# Machine-learning estimates for materials that may not exist

| Crystal | Method | Remark | Unrelaxed work of separation [J m-2] |
|---|---|---|---|
| CrNi deposited on SiO$_{2}$ | ML-r2SCAN | a learned potential made the glass | 0.94 |
| crystalline HfNb deposited on Al$_{2}$O$_{3}$ | ML-r2SCAN | a learned potential made the glass | 3.76 |